Predictions of a model fitted to DFT for known or invented materials (not first-principles results).

At the ML-r2SCAN+rVV10 level, single-layer MoTe₂ in contact with Sn(100) shows an unrelaxed work of separation W_sep of 0.42 J m-2.

According to ML-r²SCAN, a neutral aluminum vacancy (VAl) in Hf₂AlO (P6₃/mmc) (under aluminum-rich conditions) has a formation enthalpy of 2.84 eV.